# Estimates from a network trained on simulations for materials that may not exist

formula, space group, theory, remark, highest optical phonon frequency at Γ [1/cm]
Co5V4As5, P-1, ML-r²SCAN+rVV10, without LO-TO splitting, 345
MnCoNaRbSe3, P2_12_12_1, ML-DFT (r2SCAN), without LO-TO splitting, 283
GaSbO4, P21/c, ML-DFT (r2SCAN), without LO-TO splitting, 800
ScCuSr2O6, P-6m2, ML-DFT (r2SCAN), without LO-TO splitting, 760
AlMoB2O6, Pn-3, ML-r²SCAN+U, without LO-TO splitting, 1269
MnTeO3, Pnma, ML-r²SCAN+U, without LO-TO splitting, 698
Tl3PS4, Pnma, ML-r²SCAN+rVV10, without LO-TO splitting, 543
BiP3O9, C222_1, ML-DFT (r2SCAN), without LO-TO splitting, 1294
Tl2NiGeO4, Cm, ML-r²SCAN+U, without LO-TO splitting, 775
LuBaNa2F7, P2_1, ML-DFT (r2SCAN), without LO-TO splitting, 489
W2GaScO6, R3, ML-r²SCAN+U, without LO-TO splitting, 679
Na3SbS3, R3c, ML-r²SCAN+rVV10, without LO-TO splitting, 337